Machine-learning estimates, not calculations

ML-predicted HSE06 predicts that Se on As's site next to Sn on Ga's site in zinc-blende GaAs has a binding energy (positive if they attract) (Fermi level at the valence band's top) of -0.48 eV. ML-predicted HSE06 predicts that P on Ga's site next to a vacancy of O in beta-Ga2O3 (space group C2/m) has a binding energy (positive if they attract) (between neutral defects) of 0.43 eV. ML-r2SCAN predicts that Zn interstitial in charge state 0 in ZrO2 (space group P42/nmc) (tetragonal) has an energy barrier for diffusion (excluding formation) of 1.31 eV. ML-predicted HSE06 predicts that Ni replacing a Hf atom beside Mg at a Hf site in monoclinic HfO2 has a binding energy (positive if they attract) (Mg_Hf(0) + Ni_Hf(-1) → Mg_Hf–Ni_Hf(-1)) of 1.12 eV. estimated HSE06 hybrid DFT gives vanadium (V, which isn't a vacancy) on Si's site next to interstitial Be in 4H-SiC (space group P63mc) a binding energy (positive if they attract) (vanadium_Si(-1) + Be_i(0) → vanadium_Si–Be_i(-1)) of 0.97 eV. ML-estimated HSE06 gives Re on Ca's site next to interstitial O in cubic CaF2 an association energy for Re_Ca(-1) + O_i(-2) → Re_Ca–O_i(-3) of -0.21 eV. estimated HSE06 predicts that interstitial Li in the first coordination shell of F at an interstitial site in α-quartz SiO2 has a binding energy associated with F_i(0) + Li_i(+1) → F_i–Li_i(+1) of 0.21 eV. ML-predicted HSE06 gives the 1NN complex of one Ag atom in place of a host Ge atom with Lu on the Ge sublattice in α-quartz GeO2 (space group P3121) (remark: shallow levels aren't counted) a transition level above valence band (-3/-4) of 4.46 eV. estimated HSE06 predicts that interstitial C next to interstitial Cl in diamond cubic Si has a pair binding energy (C_i(-1) + Cl_i(0) → C_i–Cl_i(-1)) of 2.23 eV. ML-HSE06 predicts that Cr(i) in charge state +1 in WSe2 (bulk 2H) has a migration enthalpy of 0.92 eV. surrogate HSE06 gives the I_O-Te_O complex in anatase TiO2 (remark: shallow levels aren't counted) a +8/+7 thermodynamic level (from VBM) of 0.48 eV. ML-estimated HSE06 gives Cd at an In site next to Fe on the In site in InGaZnO4 (space group P2/m) (an ordered alloy) a pair binding energy (Cd_In(0) + Fe_In(+1) → Cd_In–Fe_In(+1)) of 0.36 eV. ML-estimated HSE06 gives the nearest-neighbour configuration of Al occupying one Zr site and Zn at a site normally held by Zr in HfZrO4 (space group Pc) (an ordered alloy) an association energy for Al_Zr(0) + Zn_Zr(0) → Al_Zr–Zn_Zr(0) of 1.17 eV. ML-r2SCAN gives migration of interstitial Ni in HfSiO4 (space group I41/amd) (zircon-type, charge +1) an activation energy for migration of 0.47 eV. ML-HSE06 gives a complex of Mg on the Mo site and W substituting for Mo in bulk 2H-MoS2 (remark: shallow levels aren't counted) a (-1/-2) level measured from the valence band maximum of 0.6 eV. ML-HSE06 predicts that the 1NN complex of a single Mg atom replacing Al with one Mn atom in place of a host Al atom in wurtzite AlN (space group P63mc) (remark: shallow levels aren't counted) has a transition level above valence band (+1/0) of 1.14 eV. surrogate HSE06 gives one Cu atom in an interstitial position adjacent to the In_Al substitutional defect in α-Al2O3 (remark: shallow levels aren't counted) a +2/+1 level, VBM-referenced of 2.71 eV. ML-predicted HSE06 gives I at a site normally held by Ge directly beside substitutional N on the Ge site in diamond-cubic Ge (space group Fd-3m) a binding energy (positive if they attract) (between neutral defects) of 2.04 eV. ML-HSE06 predicts that the Fe_i defect immediately neighbouring In substituting for Sn in rutile SnO2 (space group P42/mnm) has a binding energy at E_F = the conduction band's bottom of 0.58 eV. ML-predicted HSE06 gives Al substituting for W next to an extra Cu atom between lattice sites in bulk 2H-WS2 a binding energy (positive if they attract) (Al_W(-3) + Cu_i(+1) → Al_W–Cu_i(-2)) of 1.76 eV. ML-HSE06 predicts that the B_As-Ba_B pair in zinc-blende BAs has a neutral binding energy of 2.54 eV. ML-predicted HSE06 predicts that C at a Si site next to a Sr atom occupying a Si site in β-Si3N4 (remark: shallow levels aren't counted) has a +2/+1 ionization level above the VBM of 0.13 eV. ML-estimated HSE06 gives the S_O-N_i complex in cuprite Cu2O a binding energy (positive if they attract) (S_O(0) + N_i(+1) → S_O–N_i(+1)) of 0.27 eV. ML-r2SCAN predicts that C_P with a neighbouring V_P in charge state 0 in InP (space group F-43m) (zinc-blende) has a diffusion barrier of 2.31 eV.